Output of a DFT surrogate

Q: What does ML-r2SCAN give for the titanium niobium antimonide TiNb₃Sb₄ (#123)?
A: The absorptive part of the interband relative permittivity at 1 eV is 33.

Q: What does ML-r2SCAN give for Sr2TaSn9 (P4/mmm)?
A: The absorptive part of the interband relative permittivity at 1 eV is 75.

Task: estimate the ML-r2SCAN result for CrMo₅Al₂ intermetallic (#115).
Answer: absorptive part of the interband relative permittivity at 1 eV 53

Task: estimate the ML-r2SCAN result for the strontium palladium zinc silicide Sr₂Pd₄ZnSi₃ (#115).
Answer: absorptive part of the interband relative permittivity at 1 eV 30

Q: What does ML-r2SCAN give for Zn2MgSn5 (Pbam)?
A: The absorptive part of the interband relative permittivity at 1 eV is 81.

Q: What does ML-r2SCAN give for BTaTi₂ (#123)?
A: The absorptive part of the interband relative permittivity at 1 eV is 29.

Q: What does ML-r2SCAN give for Y₃Mg₂Au₃ intermetallic (#193)?
A: The absorptive part of the interband relative permittivity at 1 eV is 36.

Task: estimate the ML-r2SCAN result for the cobalt aluminum silicide Co₈Al₂Si (#71).
Answer: absorptive part of the interband relative permittivity at 1 eV 36